Q: What does ML-r2SCAN+rVV10 shifted to the HSE06 gap give for triclinic C4H12O14P2Zn (P-1)?
A: The predicted absorption edge offset above E_g is 0.157 eV.

Q: What does ML-r2SCAN+rVV10 shifted to the HSE06 gap give for orthorhombic C15H15BrCuN3 (Cmc21)?
A: The predicted absorption edge offset above E_g is 0.052 eV.

Task: estimate the ML-r2SCAN shifted to the HSE06 gap + SOC result for Na4La2TbScSe2S6 (P1) (remark: 4f levels left out).
Answer: predicted absorption edge offset above E_g 0.291 eV

Q: What does ML-r2SCAN shifted to the HSE06 gap give for monoclinic Co1 Mo1 Na1 O9 Rh1 Ta1 (P21/c)?
A: The predicted absorption edge offset above E_g is 0.114 eV.

Task: estimate the ML-r2SCAN+rVV10 shifted to the HSE06 gap result for tetragonal Mg(H2PO2)2·6H2O (P42/nmc).
Answer: predicted absorption edge offset above E_g 0.416 eV

Q: What does ML-r2SCAN+rVV10 shifted to the HSE06 gap give for triclinic Ge10 H17 N3 O5 (P-1)?
A: The predicted absorption edge offset above E_g is 0.139 eV.

Q: What does ML-r2SCAN shifted to the HSE06 gap give for orthorhombic H1 Te1 Tl1 (Cmcm)?
A: The predicted absorption edge offset above E_g is 0.495 eV.

Q: What does ML-r2SCAN shifted to the HSE06 gap + SOC give for orthorhombic Ca1 Cu1 Sc1 Te3 (Pnma)?
A: The predicted absorption edge offset above E_g is 0.335 eV.

Q: What does ML-r2SCAN shifted to the HSE06 gap give for triclinic Ge2 Hf2 Nb3 O16 Sc1 (P-1)?
A: The predicted absorption edge offset above E_g is 0.093 eV.

Q: What does ML-r2SCAN shifted to the HSE06 gap + SOC give for Bi3TiTaO9 (P21)?
A: The predicted absorption edge offset above E_g is 0.257 eV.

Q: What does ML-r2SCAN shifted to the HSE06 gap + SOC give for triclinic As2 Bi1 Ga1 O8 (P-1)?
A: The predicted absorption edge offset above E_g is 0.223 eV.

Task: estimate the ML-r2SCAN+U shifted to the HSE06 gap result for Hf2Ti3Cr2Ge2O17 (P-1).
Answer: predicted absorption edge offset above E_g 0.158 eV

Task: estimate the ML-r2SCAN+rVV10 shifted to the HSE06 gap result for monoclinic Pb1 Se4 Sr2 (P21/c).
Answer: predicted absorption edge offset above E_g 0.102 eV

Q: What does ML-r2SCAN+rVV10 shifted to the HSE06 gap give for triclinic As1 Br4 Rb1 (P1)?
A: The predicted absorption edge offset above E_g is 0.085 eV.

Task: estimate the ML-r2SCAN+rVV10 shifted to the HSE06 gap result for monoclinic Ba1 Ge1 Li2 O1 Se3 (Cm).
Answer: predicted absorption edge offset above E_g 0.687 eV

Task: estimate the ML-r2SCAN shifted to the HSE06 gap result for monoclinic Ga3 O6 Y1 (Pm).
Answer: predicted absorption edge offset above E_g 0.216 eV